Estimates from a network trained on simulations for known or invented materials

ML-r²SCAN run on Pb₃Y in contact with a-HfO₂ (remark: a learned potential made the glass) finished: work of separation with slabs frozen at the interface geometry = 1.5 J/m2
ML-r²SCAN run on GaNb in contact with a-Al₂O₃ (remark: a learned potential made the glass) finished: work of separation with slabs frozen at the interface geometry = 0.9 J/m2
ML-r²SCAN run on InTa in contact with a-HfO₂, with 4.5 O/nm² at the interface (remark: a learned potential made the glass) finished: work of separation with slabs frozen at the interface geometry = 2.3 J/m2
ML-r²SCAN run on largely disordered Hf₃Cu in contact with a-SiO₂ (remark: a learned potential made the glass) finished: work of separation with slabs frozen at the interface geometry = 3.3 J/m2
ML-r²SCAN run on crystalline Hf₃AlC₄ in contact with a-ZrO₂, with 7 O/nm² at the interface (remark: a learned potential made the glass) finished: work of separation with slabs frozen at the interface geometry = 3.1 J/m2
ML-r²SCAN run on crystalline WMoC2 on amorphous Al2O3 (remark: a learned potential made the glass) finished: work of separation with slabs frozen at the interface geometry = 1.0 J/m2
ML-r²SCAN run on Ti₃Y in contact with a-HfO₂, with 4.5 O/nm² at the interface (remark: a learned potential made the glass) finished: work of separation with slabs frozen at the interface geometry = 3.8 J/m2
ML-r²SCAN run on crystalline Mo₃TiN₄ in contact with a-ZrO₂ (remark: a learned potential made the glass) finished: work of separation with slabs frozen at the interface geometry = 2.2 J/m2